{"formula": "Ag₂ZnSiSe₄", "sg": "Pmn2₁", "case": "V_Se, at the defect's most favorable μ limit", "xc": "ML-r²SCAN with HSE06 band edges", "remark": "further charges may be stable", "formation energy with Fermi level in mid gap [eV]": 1.66}
{"formula": "lanthanum yttrium sulfide LaY₃S₁₂", "sg": "P2₁/c", "xc": "ML-rev-vdW-DF2", "formation energy [eV per atom]": -1.46}
{"formula": "titanium potassium sulfide Ti₂KS", "sg": "P6₃/mmc", "case": "(101̄2) surface plane", "xc": "ML-DFT (r2SCAN)", "surface energy [J/m²]": 0.55}
{"formula": "NbFeCoAl intermetallic", "sg": "F4̄3m", "xc": "ML-DFT (r2SCAN)", "plasma frequency [eV]": 3.41}
{"formula": "lithium hydroxychloride", "sg": "Pnma", "xc": "ML-DFT (r2SCAN)", "predicted band gap [eV]": 5.93}
{"formula": "scandium niobium carbide Sc₆Nb₂₆C₂₇", "sg": "Pm3̄m", "xc": "ML-DFT (r2SCAN)", "shear modulus [GPa]": 178}
{"formula": "F₂(Se₂O₅)(SeO₃)₂", "sg": "C2/c", "case": "Ru_O", "xc": "ML-hybrid DFT (HSE06)", "remark": "further charges may be stable", "transition level above valence band (+1/0) [eV]": 2.54}
{"formula": "Be₂Ge₂As₃P", "sg": "C2", "case": "Ge_Be", "xc": "ML-r²SCAN with HSE06 band edges", "remark": "further charges may be stable", "transition level above valence band (+1/0) [eV]": 1.29}
{"formula": "hafnium zinc arsenide Hf₆ZnAs₂", "sg": "P6̄2m", "xc": "ML-DFT (r2SCAN)", "formation energy [eV per atom]": -0.66}
{"formula": "Zr4Zn2N", "sg": "Fd-3m", "xc": "ML-r²SCAN+rVV10", "bulk modulus [GPa]": 139}
{"formula": "lanthanum palladium silicide LaPd₂Si₂", "sg": "I4/mmm", "case": "(103) surface plane", "xc": "ML-RPBE", "adsorption energy of O by RPBE [eV]": -1.59}
{"formula": "K₂Cs(NH₂)₃", "sg": "P4₂/m", "xc": "ML-hybrid DFT (HSE06)", "electronic permittivity": 2.61}
{"formula": "lithium tin oxide Li₅SnO₄", "sg": "Pm", "xc": "ML-DFT (r2SCAN)", "formation energy [eV per atom]": -1.93}
{"formula": "calcium hafnium tantalum nitride Ca₃Hf₁₀Ta₂N₁₇", "sg": "Cmmm", "xc": "ML-DFT (r2SCAN)", "shear modulus [GPa]": 157}
{"formula": "amorphous SiO2/HfO2 with an oxide layer of 75% Lu and 25% Ga", "xc": "ML-DFT (r2SCAN)", "remark": "a learned potential made the glass; this method failed a lab check; the HfO2 is largely crystalline", "threshold shift [V]": -0.171}
{"formula": "potassium barium magnesium iodide K₂BaMgI₆", "sg": "C2/m", "xc": "ML-DFT (r2SCAN)", "formation energy [eV per atom]": -1.62}